Surrogate-model predictions for possibly hypothetical materials (not first-principles results)

| Compound | Symmetry | Method | Estimated band gap [eV] |
|---|---|---|---|
| K2Ca2YFe3F17 | P-31c | ML-HSE | 1.40 |
| P26H36Al2Cl6O2 | P-1 | ML-HSE | 3.13 |
| Li2HfCl6 | R-3 | ML-HSE06+D3 | 5.38 |
| Cu2CdSiTe2S2 | C2 | ML-HSE06+D3 | 1.74 |